Surrogate-model predictions

[ML-predicted r²SCAN+rVV10] Zn(0001) on Ti-ended Ti2GaC(0001) (211 MAX structure) (remark: this method has passed no lab check, and failed one on pairs that react): work of separation (WoS) = 3.52 J m-2
[ML-predicted r²SCAN+rVV10] Fd-3m YNi2(100) on a Fd-3m TiW(100) [bcc (100)] substrate: work of interfacial separation = 3.6 J m-2
[ML-predicted r²SCAN+rVV10] Fm-3m Ag(100) on I41md TaP(001): work of interfacial separation = 2.97 J m-2
[ML-predicted r²SCAN+rVV10] Fm-3m HfO2(111) on R-3m Bi2Te2Se(0001): work of interfacial separation = 0.35 J m-2
[ML-predicted r²SCAN+rVV10] P-3m1 SiTe2(0001) on a P-3m1 Ba5Nb4O15(0001) substrate (remark: this method failed a lab check: work of separation): work of interfacial separation = 0.37 J m-2
[ML-predicted r²SCAN+rVV10] P41212 Ti5Si4(100) on a P-3m1 NiTe2(0001) substrate: work of interfacial separation = 2.06 J m-2
[ML-predicted r²SCAN+rVV10] P63/mmc Ti3Al(10-10) on a Cmcm VB(010) substrate: work of interfacial separation = 5.09 J m-2
[ML-predicted r²SCAN+rVV10] Fddd RuAl2(001) on a R-3c AlF3(0001) substrate: work of interfacial separation = 0.88 J m-2
[ML-predicted r²SCAN+rVV10] I41/amd Sn(100) on Pnma LaRhO3(001) (remark: this method failed a lab check: work of separation): work of interfacial separation = 1.75 J m-2
[ML-predicted r²SCAN+rVV10] Fd-3m MgCu2(110) on a Pm-3m YPt3(100) substrate: work of interfacial separation = 3.82 J m-2
[ML-predicted r²SCAN+rVV10] P6/mmm TaB2(0001) on a P63/mcm Zr5Al3C(0001) substrate: work of interfacial separation = 4.68 J m-2
[ML-predicted r²SCAN+rVV10] Fd-3m TiW(111) [bcc (111)] on P-6m2 ZrTe(11-20): work of interfacial separation = 2.75 J m-2
[ML-predicted r²SCAN+rVV10] P21212 Pd7Se4(110) on a R-3m LiRhO2(0001) substrate (remark: this method failed a lab check: work of separation): work of interfacial separation = 0.91 J m-2
[ML-predicted r²SCAN+rVV10] P63/mmc ZrNi3(10-11) on Fm-3m Al(111): work of interfacial separation = 4.48 J m-2
[ML-predicted r²SCAN+rVV10] W2B(101) covered by Rh(111) (remark: this method has passed no lab check, and failed one on pairs that react): work of separation (WoS) = 5.51 J m-2
[ML-predicted r²SCAN+rVV10] Fm-3m Co(111) on a Fm-3m LiCl(100) substrate (remark: this method failed a lab check: work of separation): work of interfacial separation = 0.35 J m-2
[ML-predicted r²SCAN+rVV10] P63/mmc LiO(0001) on a P63mc AlN(0001)B substrate: work of interfacial separation = 2.54 J m-2
[ML-predicted r²SCAN+rVV10] P63/mmc Ti(10-10) on a Pm-3m HfRu(110) substrate: work of interfacial separation = 4.43 J m-2
[ML-predicted r²SCAN+rVV10] P213 PdGa(111) on a F-43m BAs(111)A substrate (remark: this method failed a lab check: work of separation): work of interfacial separation = 2.75 J m-2
[ML-predicted r²SCAN+rVV10] Pm-3m Ni3Si(100) on a Pm-3m BaMoO3(110) substrate: work of interfacial separation = 1.99 J m-2
[ML-predicted r²SCAN+rVV10] Fd-3m LaNi2(111) on a Pnma Ni3B(010) substrate: work of interfacial separation = 3.69 J m-2
[ML-predicted r²SCAN+rVV10] Fm-3m Au(111) on an I4/mmm Bi2O2Se(101) substrate (remark: this method failed a lab check: work of separation): work of interfacial separation = 0.7 J m-2
[ML-predicted r²SCAN+rVV10] Pm-3m HoMg(110) on a Fdd2 Sr3P4(010) substrate (remark: this method failed a lab check: work of separation): work of interfacial separation = 1.5 J m-2
[ML-predicted r²SCAN+rVV10] CuZn(110) on Mo2C(101) (ζ-Fe2N structure) (remark: this method has passed no lab check, and failed one on pairs that react): work of separation (WoS) = 3 J m-2
[ML-predicted r²SCAN+rVV10] P213 PdGa(110) on a P3221 SiO2(01-11) substrate (remark: this method failed a lab check: work of separation): work of interfacial separation = 1.35 J m-2
[ML-predicted r²SCAN+rVV10] P63/mmc Ti(0001) on a Pm-3m TiTc(111) substrate: work of interfacial separation = 5.33 J m-2
[ML-predicted r²SCAN+rVV10] Sc-terminated ScB2(11−21) covered by TiN(001) (remark: this method has passed no lab check, and failed one on pairs that react): work of separation (WoS) = 1.35 J m-2
[ML-predicted r²SCAN+rVV10] Fm-3m Co2FeAl(110) on a Pnma SrRuO3(100) substrate: work of interfacial separation = 2.55 J m-2
[ML-predicted r²SCAN+rVV10] P63/mmc TiSe(10-10) on Im-3m Mo(100): work of interfacial separation = 3.02 J m-2
[ML-predicted r²SCAN+rVV10] Ti(0001) on OsB2(110) (ruthenium diboride structure) (remark: this method has passed no lab check, and failed one on pairs that react): work of separation (WoS) = 5.48 J m-2
[ML-predicted r²SCAN+rVV10] Fd-3m PrPt2(110) on Pnma SrNbO3(010): work of interfacial separation = 2.47 J m-2
[ML-predicted r²SCAN+rVV10] Im-3m Ta(110) on I4/mmm Y2BiO2(103): work of interfacial separation = 2.29 J m-2